A fitted model's guesses for possibly hypothetical materials (not simulated directly)

LiAl5Te4Se4 (P-42m) by ML-r²SCAN+rVV10 => electron effective mass along [001] 0.77 m0
(011) triclinic HfMo2F12 surface (P-1, #2) by ML-r²SCAN+U+rVV10 => predicted surface gap 1.64 eV
monoclinic Dy5(BO3)2F9 (C2/c, #15) by ML-r²SCAN shifted to the HSE06 gap => refractive index for 589 nm light polarised parallel to the c-axis 1.69
Li2MgSi (P-43m) by ML-r²SCAN shifted to the HSE06 gap => η_max of an ideal 0.5 μm thick solar cell (direct transitions only) 8.5 %